Estimates from a network trained on simulations for materials that may not exist (not calculations)

1. ordered Zr0.25Hf0.75C (Pm-3m, cubic): ML-r2SCAN electrical resistivity at 300 K 15.2 μΩ cm
2. C5 Ni2 Sn1 Ta4 (P31m, trigonal): ML-r2SCAN electrical resistivity at 300 K 51 μΩ cm